Estimated by a model fitted to DFT

According to ML-estimated r2SCAN+rVV10, P6₃/mmc MnTe(0001) deposited on P6₃/mmc MoTe₂(0001) has an ideal work of separation of 0.23 J/m2.

At the ML-estimated r2SCAN+rVV10 level, P6₃/mmc TiSe(10-10) deposited on I4₁/amd YSi₂(101) shows an ideal work of separation of 1.47 J/m2.